| formula | space group | system | theory | remark | result |
|---|---|---|---|---|---|
| Sr2GeSe2S2 | P-1 | - | ML-r2SCAN+rVV10 | - | formation energy from the elements -1.6 eV per atom |
| RbKTiO3 | C2/c | (100) surface, from the bulk band edges | ML-DFT-HSE06 | - | ionization energy 4.3 eV |
| tetragonal Ta2W17Ir | #129 | (001) facet | ML-RPBE | - | RPBE-calculated adsorption energy E_ads for OH -0.5 eV |
| Rh3Pt/a-Al2O3 interface | - | - | ML-DFT-r2SCAN | a learned potential made the glass; this method failed a lab check | WF_eff 5.0 eV |
| amorphous Si97Mg3 oxynitride with 15% N | - | - | ML-DFT-r2SCAN | a learned potential made the glass | formation energy E_f -2.6 eV per atom |
| non-crystalline GaBN (atomic ratio Ga:B:N = 32:46:22, ρ = 2.158 g/cm³) | - | - | ML-r2SCAN+rVV10 | a learned potential made the glass | Young modulus 155 GPa |
| film of MgH2(100) on HfGeO4(112) | - | - | ML-r2SCAN+rVV10 with HSE06 band edges | - | E_v(film) - E_v(substrate) 1.0 eV |
| monolayer ZrNCl/Cd(0001) interface | - | - | ML-r2SCAN+rVV10 | - | work of adhesion W_adh for rigid separation 0.4 J m-2 |
| rhombohedral InBO2 | #167 | H_i defect | ML-r2SCAN with HSE06 band edges | further charges may be stable | (+1/0) CTL above the VBM 1.1 eV |
| hexagonal CdCu3Si2 | #191 | (21-31) facet | ML-DFT-r2SCAN | - | workfunction 4.5 eV |
| Li2Sr2MgSiN4 | P21/m | - | ML-DFT-r2SCAN | - | formation energy from the elements -1.0 eV per atom |
| Pd2AgCd | I4/mmm | (101) surface | ML-RPBE | - | energy of nitrogen adsorption with the revised Perdew–Burke–Ernzerhof (RPBE) functional 1.9 eV |